Approximate values from a learned model for possibly hypothetical materials

formula & theory & remark & work of separation per unit area [J/m^2] \\
\hline
Ag(111) [Fm-3m] on RbTmS2(10-11) [R-3m] & ML-r2SCAN+rVV10 & this method failed a lab check & 0.47 \\
Nb3Au(111) [Pm-3n] on Ru(0001) [P6_3/mmc] & ML-r2SCAN+rVV10 & this method failed a lab check & 4.73 \\
Ag2SeO4(001) [Fddd] on CaSO4(100) [Cmcm] & ML-r2SCAN+rVV10 & this method failed a lab check & 0.62 \\
Im-3m Fe(110) on Pm-3m KTaO3(100) & ML-r2SCAN+rVV10 & this method failed a lab check & 0.72 \\
Imma Zn2SnO4(010) [spinel (110)] on Fm-3m CsF(110), fit 4 & ML-r2SCAN+rVV10 & this method failed a lab check & 1.01 \\
As2Te3(001) [C2/m] on AuSn4(001) [Ccce] & ML-r2SCAN+rVV10 & this method failed a lab check & 0.57 \\
Im-3m Nb(110) on P-3m1 La2O3(0001) & ML-r2SCAN+rVV10 & this method failed a lab check & 1.70 \\
Ni3B(001) [Pnma] on Ru(0001) [P6_3/mmc], fit 3 & ML-r2SCAN+rVV10 & this method failed a lab check & 5.10 \\